Machine-learning estimates, not calculations

crystal  symmetry  case  functional  remark  result
bixbyite Y2O3  -  gallium atom occupying an yttrium site next to a Si_Y substitution  ML-estimated HSE06  -  energy gain upon Ga_Y(0) + Si_Y(-1) → Ga_Y–Si_Y(-1) 0.72 eV
polar orthorhombic HfO2  Pca21  Te on the O site beside In substituting for Hf  estimated HSE06  -  energy lowering upon pairing, In_Hf(-1) + Te_O(+2) → In_Hf–Te_O(+1) 0.98 eV
zinc-blende InP  F-43m  substitutional O on the P sublattice beside an As atom occupying an In site  estimated HSE06  shallow levels aren't counted  position of the +1/0 level above the VBM 1.19 eV
2H-WS2  P63/mmc  P on W's site next to interstitial H  estimated HSE06  -  binding energy (Fermi level at mid-gap) 1.52 eV
rutile TiO2  P42/mnm  S on O's site next to Y on Ti's site  ML-estimated HSE06  shallow levels aren't counted  transition level above valence band (+5/+3) 1.21 eV
alpha-quartz GeO2  -  complex of a Na_Ge substitution and Sc at a Ge site  surrogate HSE06  -  binding energy (positive if they attract) (Na_Ge(0) + Sc_Ge(-1) → Na_Ge–Sc_Ge(-1)) 1.6 eV
β-Si3N4  -  vacant silicon site beside a Sn_Si substitution  ML-predicted HSE06  -  charge-conserving binding energy for Sn_Si(0) + v_Si(-3) → Sn_Si–v_Si(-3) 0.56 eV
wurtzite AlN  -  Y_Al substitution next to an extra, interstitial C atom  ML-HSE06  -  binding energy for E_F pinned at the valence band's top 0.35 eV
4H-SiC  -  single I atom replacing Si directly beside the K-on-Si substitution  estimated HSE06  -  equilibrium binding energy at the valence band's top -0.1 eV
HfSiO4  I41/amd  nearest-neighbor pair of interstitial H and Y on the Si site  surrogate HSE06  -  binding energy of the neutral pair 5.95 eV
GaAs  F-43m  I_As-V_As pair with charge +3, zinc-blende  estimated r2SCAN  -  diffusion barrier 2.64 eV
diamond cubic Si  Fd-3m  complex of gallium on the silicon site and magnesium substituting for silicon  surrogate HSE06  -  association energy for Ga_Si(-1) + Mg_Si(0) → Ga_Si–Mg_Si(-1) 0.91 eV
tetragonal ZrO2  -  Fe interstitial with charge 0  ML-HSE06  -  migration barrier 1.38 eV
α-Al2O3  -  1NN complex of substitutional Fe on the Al site with substitutional Ca on the Al site  ML-HSE06  -  fixed-charge binding energy for Ca_Al(0) + Fe_Al(+1) → Ca_Al–Fe_Al(+1) 0.87 eV
Hf0.5Zr0.5O2 in hafnia's polar orthorhombic form, with Hf and Zr in alternate (001) planes  -  Ge_Zr-Te_O pair  ML-HSE06  shallow levels aren't counted  thermodynamic +6/+4 level above the valence band 0.91 eV
β-Ga2O3  -  yttrium atom occupying a gallium site beside copper replacing a gallium atom  surrogate HSE06  -  binding energy evaluated at mid-gap 0.15 eV
hexagonal La2O3  -  complex of arsenic replacing a lanthanum atom and a fluorine interstitial  estimated HSE06  shallow levels aren't counted  transition level above valence band (-3/-5) 4.63 eV
α-quartz SiO2  P3221  P on the Si sublattice paired with Re on the Si sublattice at nearest-neighbour distance  estimated HSE06  -  equilibrium binding energy at the conduction band's bottom 0.53 eV
2H-MoS2  P63/mmc  nearest-neighbor pair of Y replacing a Mo atom and P replacing a S atom  estimated HSE06  -  binding energy (Fermi level at the valence band's top) 0.44 eV
zinc-blende ZnTe  -  Cl on Te's site next to interstitial Mn  surrogate HSE06  -  reaction energy gain for Cl_Te(-1) + Mn_i(+1) → Cl_Te–Mn_i(0) 1.17 eV
In2O3  Ia-3  +4 state of interstitially diffusing Ge, bixbyite  ML-r2SCAN  -  migration barrier 1.5 eV
YF3  -  S(i)(+2), orthorhombic  ML-HSE06  -  migration energy 1.3 eV
orthorhombic Si2N2O  -  Re on interstitial sites, q = +2  estimated r2SCAN  -  activation energy for migration 0.88 eV
antiferrodistortive SrTiO3  -  Si on Sr's site next to interstitial Na  surrogate HSE06  shallow levels aren't counted  transition level above valence band (+3/+1) 3.01 eV
InGaZnO4  P2/m  first-neighbour pair formed by B substituting for In and Fe substituting for Ga, an ordered alloy  ML-HSE06  -  energy gain upon B_In(0) + Fe_Ga(0) → B_In–Fe_Ga(0) 0.14 eV
WSe2  -  Cr in interstitial configuration in the +1 charge state, bulk 2H  estimated r2SCAN  -  migration enthalpy 0.94 eV
wurtzite GaN  -  interstitial Ga atom directly beside a single Fe atom replacing Ga  estimated HSE06  -  charge-conserving binding energy for Fe_Ga(0) + Ga_i(+2) → Fe_Ga–Ga_i(+2) 2.41 eV
h-BN  -  single B atom replacing N adjacent to Sb on the B sublattice  estimated HSE06  shallow levels aren't counted  ε(+1/0) − E_V 2.38 eV
zinc-blende GaSb  -  Lu on Ga's site next to Nb on Ga's site  estimated HSE06  -  binding energy evaluated at the conduction band's bottom 0.05 eV
cuprite Cu2O  -  B_Cu-Mo_Cu complex  ML-HSE06  -  binding energy (positive if they attract) (B_Cu(0) + Mo_Cu(0) → B_Cu–Mo_Cu(0)) 0.2 eV